Learned estimates of DFT results for materials that may not exist (not simulated directly):

At the ML-r2SCAN level, orthorhombic Pd$_2$AlO$_6$ (space group Pbcn, orthorhombic) shows a Young's modulus of 261 GPa. According to ML-r2SCAN, tetragonal WCoRu$_2$ (space group P4/mmm, tetragonal) has a Young's modulus of 414 GPa. At the ML-r2SCAN level, tetragonal YPdZr$_5$ (space group P4/mmm, tetragonal) shows a Young's modulus of 101 GPa. At the ML-r2SCAN level, triclinic YMgZr$_3$SiN$_7$ (space group P$\bar{1}$, triclinic) shows a Young's modulus of 267 GPa.